Surrogate-model predictions

monoclinic HfO2 in P21/c, Cu on Hf's site next to interstitial Cu by ML-DFT-HSE06 -> binding energy (positive if they attract) (Cu_Hf(-3) + Cu_i(+1) → Cu_Hf–Cu_i(-2)) 1.78 eV